Calculated results with some random noise added

Q: What does approximate HSE06 give for a Ta-on-Hf substitution complexed with an Al-on-Hf substitution (Ta_Hf–Al_Hf) in ferroelectric orthorhombic HfO2?
A: The (+/0) CTL above the VBM is 0.75 eV.